Estimated by a model fitted to DFT

| Compound | Method | Remark | Work of separation [J m⁻²] |
|---|---|---|---|
| YScO3 (001)/NdGaO3 (001) interface | ML-predicted r²SCAN+rVV10 | - | 3.2 |
| Pnma PdSi(011) on Fm-3m GeTe(100) | ML-predicted r²SCAN+rVV10 | this method failed a lab check: work of separation | 1.1 |
| AlB2-type YSi2 (11-20)/PbBr2 (001) interface | ML-predicted r²SCAN+rVV10 | this method failed a lab check: work of separation | 0.5 |
| interface between Ag (001) and Pd-terminated PdCoO2 (0001) | ML-predicted r²SCAN+rVV10 | this method has passed no lab check, and failed one on pairs that react | 3.2 |
| Pt2Ge3 (001)/LaZn5 (10-10) interface | ML-predicted r²SCAN+rVV10 | - | 2.5 |
| P42/mnm SnO2(100) on F-43m BP(100) | ML-predicted r²SCAN+rVV10 | - | 2.6 |
| Sc3InN (110)/AgAlTe2 (103) interface | ML-predicted r²SCAN+rVV10 | this method failed a lab check: work of separation | 1.9 |
| Li2CeP2 (0001)/BaCu2Se2 (101) interface | ML-predicted r²SCAN+rVV10 | - | 0.6 |
| Ag (100)/NbSi2 (0001) interface | ML-predicted r²SCAN+rVV10 | - | 2.3 |
| Pd (111)/HfTe2 (0001) interface | ML-predicted r²SCAN+rVV10 | - | 1.3 |
| W2C (111)/MoSi2 (001) interface | ML-predicted r²SCAN+rVV10 | - | 4.2 |
| Fm-3m NbC(100) on Immm Nb3B4(101) | ML-predicted r²SCAN+rVV10 | - | 3.2 |
| Ti2N (210)/cubic ZrO2 (111) interface | ML-predicted r²SCAN+rVV10 | this method failed a lab check: work of separation | 2.3 |
| YSi (001)/tetragonal PbTiO3 (100) interface | ML-predicted r²SCAN+rVV10 | this method failed a lab check: work of separation | 2 |
| Y2BiO2 (001)/Si3Ge (110) [diamond structure (100)] interface | ML-predicted r²SCAN+rVV10 | this method failed a lab check: work of separation | 2.5 |
| Co2Al9 (101)/SnF3 (111) interface | ML-predicted r²SCAN+rVV10 | this method failed a lab check: work of separation | 1.4 |
| Ac2O3 (0001)/Ca2Pt3O8 (0001) interface | ML-predicted r²SCAN+rVV10 | - | 1.7 |
| Ni3Sn4 (001)/Rh (100) interface | ML-predicted r²SCAN+rVV10 | - | 3.7 |
| AuZn (111)/CaCd2P2 (10-11) interface | ML-predicted r²SCAN+rVV10 | this method failed a lab check: work of separation | 1.4 |
| interface between Ir (001) and Ta-terminated ε-TaN-type TaN (0001) | ML-predicted r²SCAN+rVV10 | this method has passed no lab check, and failed one on pairs that react | 7.2 |
| I41md NbP(101) on Fm-3m Pd(100) | ML-predicted r²SCAN+rVV10 | - | 4.1 |
| interface between Ce (111) and TaSi2 (0001) | ML-predicted r²SCAN+rVV10 | this method has passed no lab check, and failed one on pairs that react | 3.3 |
| Cmcm ScGe2(021) on I41/amd Sn(110) | ML-predicted r²SCAN+rVV10 | - | 1.4 |
| P6/mmm YCu5(0001) on Pm-3n Nb3Au(111) | ML-predicted r²SCAN+rVV10 | - | 3.6 |
| LaGa2 (10-11)/PbTe (111) interface | ML-predicted r²SCAN+rVV10 | this method failed a lab check: work of separation | 0.9 |
| Ta (110)/CsICl2 (01-12) interface | ML-predicted r²SCAN+rVV10 | this method failed a lab check: work of separation | 2.6 |
| Bi2Se3 (0001)/Ag2O3 (110) interface | ML-predicted r²SCAN+rVV10 | - | 1.3 |
| ZrSiSe (001)/Nb3Al2C (100) interface | ML-predicted r²SCAN+rVV10 | - | 1.6 |
| interface between Li (110) and Al-terminated Ti3AlC2 (0001) | ML-predicted r²SCAN+rVV10 | this method has passed no lab check, and failed one on pairs that react | 1.7 |
| RbNdS2 (10-14)/As2Se3 (010) interface | ML-predicted r²SCAN+rVV10 | - | 0.4 |
| LuIr2 (100)/Ru2Si (001) interface | ML-predicted r²SCAN+rVV10 | - | 4.1 |
| La4O4Se3 (100)/trigonal La2O3 (0001) interface | ML-predicted r²SCAN+rVV10 | - | 0.7 |